Surrogate-model predictions for materials that may not exist

compound, space group, theory, result
CaPdGa3, Cmcm, ML-r²SCAN, C66 42.7 GPa
YAuSe4, Cmcm, ML-r²SCAN, interband ε2 at 2 eV 8.6
OsRh2Al8, Immm, ML-r²SCAN, reflection dip wavelength λ_dip 595 nm
MnIrPb2, Fm-3m, ML-r²SCAN, interband ε2 at 1.25 eV 21.3